Surrogate-model predictions for real and hypothetical materials (not simulated directly):

According to ML-r²SCAN, triclinic ordered Ba0.5Sr0.5ZnOSe (P-1, #2) has an electronic dielectric constant of 4.7.
At the ML-r2SCAN and r2SCAN+rVV10 level, triclinic C18H18N4NiO6 (P-1, #2) shows an electronic dielectric constant of 3.0.